Machine-learning estimates, not calculations

Compound & System & Functional & Binding energy (positive if they attract) (Fermi level at mid-gap) [eV] \\
\hline
monoclinic HfO2 & substitutional Ca on the Hf site and the As-on-O substitution side by side & surrogate HSE06 & 0.17 \\